Rough figures, taken from calculations and perturbed at random.

The binding energy Eb for EF at midgap (energy released on pairing) obtained with approximate hybrid DFT (HSE06) for a Ge vacancy defect adjacent to interstitial H (Vac_Ge–H_i) in quartz-type germanium(IV) oxide (remark: v_Ge–H_i can rearrange into a lower defect; v_Ge can rearrange into a lower defect) is 1.6 eV.
Note on interstitial In in the amorphous film of an a-Ti0.50Si0.50/Si contact (site 2, 2 Ti and 6 Si neighbors, sample 21): n-SBH change with approximate r²SCAN (VASP, relaxed, spin orbit: False) is -0.02 eV.
In the approximate hybrid DFT (HSE06) description of P incorporated on the Ge sublattice adjacent to Y incorporated on the Ge sublattice (P_Ge–Y_Ge) in quartz-type germanium(IV) oxide (remark: Y_Ge can rearrange into a lower defect), the binding energy Eb for EF at midgap (energy released on pairing) is about 1.1 eV.
Note that the approximate DFT (r2SCAN) 3D migration barrier for vacancy-mediated Nb diffusion on the Ni sublattice in fluorite-type nickel disilicide (Fm-3m) (remark: The r2SCAN search in 96 sites also met a path whose top is at only about 2.6 eV) is about 2.68 eV.
The short answer is that the approximate r²SCAN with HSE06 band edges ΦBp for GaSb (100) contacted by Tb (remark: this method failed a lab check: a barrier's change between two contacts on one III–V crystal; this method failed a lab check: a barrier's change between two nitrides or other such compounds on Si or Ge; 4f levels left out) is about 0.30 eV.
Going by approximate hybrid DFT (HSE06), the binding energy Eb for Ga_Sb′′ + Te_Sb^• ⇌ (Ga_Sb-Te_Sb)′ (energy released on pairing) for a Ga-on-Sb antisite adjacent to Te incorporated on the Sb sublattice (Ga_Sb–Te_Sb) in gallium(III) antimonide should be 0.33 eV.
Our approximate r²SCAN+rVV10 estimate of the W_sep for I4/mmm Ba2ZrO4 (001) with a P4/mmm TaRu (101) overlayer (remark: this method failed a lab check: work of separation) is about 1.0 J/m2.
For interstitial H adjacent to interstitial H (H_i–H_i) in indium monophosphide, we find the approximate DFT (r2SCAN) binding energy Eb for H_i′ + H_i^• ⇌ (H_i-H_i)^× (energy released on pairing) to be about 2.3 eV.
For a vertical GaSe/GaGeTe heterostructure of monolayers (remark: this method failed a lab check: barrier for holes), the approximate r²SCAN+rVV10 with HSE06 band edges band offset VBM(GaGeTe) − VBM(GaSe) is 1.14 eV.
